# ML estimates for possibly hypothetical materials (not simulated directly)

ML-r²SCAN+rVV10 gives CaTiSi2O7 (P21/c) an incompressibility of 129 GPa.
ML-HSE06 predicts that AuGaZrO₄ (P31m, No. 157) has a predicted band gap E_g of 1.6 eV.